However they are worded, all statements below give machine-learned estimates of the named method's results, not calculations or measurements. Some random noise has been added.

Within estimated HSE06, the binding energy (positive if they attract) (between neutral defects) for a Cr–Ni defect pair (Cr_i–Ni_Ge) in zincblende Si0.5Ge0.5 (an ordered alloy) comes to 1.93 eV.
Within the estimated HSE06 approximation, the E_b for neutral defects (energy released on pairing) for a nitrogen–sulfur defect pair (N_i–S_i) in Ge takes the value 2.14 eV.
For Nb$_\text{Ge}$–Ag$_\text{i}$ in zinc blende Si$_{0.5}$Ge$_{0.5}$ (an ordered alloy), the binding energy (positive if bound) for neutral defects expected from estimated HSE06 is about 2.3 eV.
The value we adopt for the estimated HSE06 E_bind (> 0 is attractive) for neutral pair from neutral constituents of a Ta–Ba defect pair (Ta_Ge–Ba_Si) in zinc-blende Si0.5Ge0.5 (ordered alloy structure) is 3.11 eV.
Here the binding energy (positive if they attract) (between neutral defects) for vanadium on Si's site next to interstitial Zn in diamond cubic Si (Fd-3m) is given by estimated HSE06 as about 1.72 eV.
For Sc on Ge's site next to interstitial Li in zinc-blende SiGe (F-43m, an ordered alloy), estimated HSE06 gives the association energy (positive means attraction) for neutral pair from neutral constituents as 1.7 eV.
Here the association energy (neutral defects, positive = bound) for the Ba-Sc pair (Ba$_\text{Si}$–Sc$_\text{Si}$) in diamond cubic Si (Fd$\bar{3}$m) is given by estimated HSE06 as 2.5 eV.
The short answer is that the estimated HSE06 cluster binding energy (isolated neutral vacancy and dopants minus the neutral cluster) for a complex of one vacancy and two N and two Al on adjoining lattice sites in germanium is 3.82 eV.
The estimated HSE06 result for the binding energy Eb (neutral defects, positive = bound) of As on Si's site next to Be on Si's site in diamond cubic Si (Fd-3m) is about 2.0 eV.
With estimated HSE06, the sequential binding energy (energy with which the preformed neutral cluster holds one further neutral interstitial) for Al at an interstitial site attached to the dopant-decorated vacancy Te4V in germanium is 1.38 eV.
In estimated HSE06, the pairing energy (positive means attraction) for neutral pair from neutral constituents associated with the Cu-F pair (Cu_Ge–F_Ge) in diamond-cubic Ge is 1.00 eV.
The E_b for neutral defects (positive = bound) for a niobium–cadmium defect pair (Nb(Si)–Cd(Ge)) in zinc-blende SiGe (ordered alloy phase), according to estimated HSE06, is 1.7 eV.
Here the attachment energy (one extra neutral interstitial joining a neutral cluster, positive if bound) for an interstitial H atom trapped by a cluster of one S substituted next to a vacancy in Ge is given by estimated HSE06 as 1.9 eV.
